A fitted model's guesses for possibly hypothetical materials (not simulated directly).

ML-r²SCAN shifted to the HSE06 gap run on Y6Ca7TeF30 (R-3) finished: ideal solar conversion efficiency of a 0.5 micron thick PV cell without phonon-assisted absorption = 0.0 %